Please note that all values here are machine-learned estimates of the indicated method's results, not actual calculations or measurements. Some random noise has been added.

The value we adopt for the surrogate r2SCAN+rVV10 film-substrate work of separation (including relaxation, with the impurity remaining on the surface where it is more stable) of the Cu(001)/RuB2(110) (ruthenium diboride structure) stack with Cl at 13.7 atoms per nm² between the layers (remark: this method has passed no lab check, and failed one on pairs that react) is 2.6 J/m2.
The predicted neutral complex binding energy for a defect pair in cubic BN with the Ni_i defect next to one Au atom in place of a host B atom, using surrogate HSE06, is 3.52 eV.
For the separation energy per unit area (after relaxation, impurity kept on the side that minimizes the energy) of the Cu(001)/TaB(111) (CrB structure) interface with C at an areal density of 12.9 nm^-2 (remark: not checked against measurements), surrogate r2SCAN yields 1.52 J/m².
Density functional theory with surrogate r2SCAN puts the interfacial work of separation for a film of Au(111) on Ta-ended Ta2N(0001) (ε-Fe2N structure) with 5.2e14 S atoms per square centimetre at the interface (remark: not checked against measurements) at 0.54 J/m2.
For Re-ended rhenium diboride-type ReB2(0001) covered first with 1.4e15 N atoms per square centimetre and then with RuAl(110) (remark: this method has passed no lab check, and failed one on pairs that react), the interfacial work of separation (both surfaces relaxed, impurity retained by the one that binds it more strongly) at the surrogate r2SCAN+rVV10 level of theory is 3.1 J/m2.
For a pair of adjacent defects in zinc-blende GaP comprising an interstitial Pd atom and a single Be atom replacing Ga (remark: all defects neutral), the surrogate HSE06 defect-defect binding energy is about 1.8 eV.
The pair binding strength (energy by which the neutral pair lies below its separate neutral constituents) obtained with surrogate HSE06 for a defect pair in silicon with W on the Si sublattice next to substitutional Nb is 2.9 eV.
